These calculated values have been blurred a little, so none is exact

At the approximate HSE06 level, the Al_Hf-Zr_Hf associate in HfO2 [Pca2_1] shows a (-1/0) CTL above the VBM of 0.86 eV.

According to approximate HSE06, the B_C-F_i associate in 4H-CSi has a (-2/0) CTL above the VBM of 2.58 eV.